Estimates, from a fitted model

Columns: ML-estimated volume per atom [Å³ per atom]; ML-estimated shear modulus [GPa]; ML-estimated formation enthalpy [eV/atom]; ML-estimated Debye characteristic temperature [kelvin]; ML-estimated room-temperature thermal conductivity [W/(m K)]
Tb0.46Ca0.54MnO3: 10.8, 90, -2.79, 544, 2.6
Ag2HgGe0.95Sn0.05Te4: 31, 14, -0.11, 151, 0.64
Cu3K2Ge5O14: 13.6, 31, -1.72, 369, 3.9
CdGa4As4Se: 24, 37, -0.46, 290, 5.6
ZnV2TeO8: 13.1, 30, -1.94, 347, 1.5
BGeO(PO4): 11.7, 43, -2.26, 501, 8
Al4GdSrB3O13: 9.8, 90, -3.32, 689, 4.3
Ta2SmBaO5: 14.0, 90, -3.08, 374, 13
molybdenum trichloride oxide (MoOCl3): 23, 9, -1.28, 181, 1.3
TaTbBa2O6: 15.2, 80, -3.49, 413, 2.8
Pr3PCl3: 27, 23, -2.15, 239, 7.0
CaBaAsHO5: 13.6, 36, -2.45, 373, 1.7
CuH20IrC12O4F6: 9.7, 7.1, -0.59, 277, 1.9
hafnium monosulfide (HfS) (No. 129): 17.5, 73, -1.58, 315, 21
In2Al20Sm (No. 227): 18.6, 34, -0.10, 377, 31
FeIrO4: 10.4, 90, -1.18, 491, 20